Rb2Mn3Se4 (Ibam) / ML-DFT-r2SCAN / Tr(κ_L)/3 of the isotopically pure material at 300 K (BTE, r2SCAN functional): 1.26 W/(m K)
MgZrTiO5 (Cmc21), at 300 K / ML-DFT-r2SCAN / κ_L (isotopically pure): 5.4 W/(m K)